formula	space group	theory	absorption of a small sphere in water (700 to 1350 nm) [μm²/μm³]
Ba2Pd3As	Pmm2	ML-DFT (r2SCAN)	7.20
MoIr2Si2	P4/mbm	ML-DFT (r2SCAN)	4.87
RbP8	P6/mmm	ML-DFT (r2SCAN)	6.31
La2Mn3Ge	P6/m	ML-DFT (r2SCAN)	4.68
CrTe (chromium monotelluride)	P4/nmm	ML-r2SCAN+rVV10	11.1
SrScMg2Pd4	R-3m	ML-DFT (r2SCAN)	5.55
CaYPdSi	Amm2	ML-DFT (r2SCAN)	5.99
Sc2TiPt9	P-31m	ML-DFT (r2SCAN)	3.01
Sr18Mg2Ga15Ag	Cmmm	ML-DFT (r2SCAN)	6.05
TbSb	Fm-3m	ML-r2SCAN+rVV10	4.80
ThRhGa4	Cmcm	ML-DFT (r2SCAN)	4.09
Ag4SbTe	P4/mmm	ML-DFT (r2SCAN)	7.22
Sc2Ni3Al2	Cmmm	ML-DFT (r2SCAN)	5.74
Cu2ZnSi	Pmm2	ML-DFT (r2SCAN)	3.03
LaCu2Au5	Pm	ML-DFT (r2SCAN)	4.26
SiAg2	I4/mmm	ML-DFT (r2SCAN)	5.60